Mg$_2$Zn$_8$Te$_{12}$Se (Pa$\bar{3}$, #205) (temperature: 300) was studied in ML-r²SCAN, where its directionally averaged lattice thermal conductivity κ$_l$ at 300 K for a monoisotopic composition (Peierls–Boltzmann equation, r2SCAN) equals 2.32 W/mK.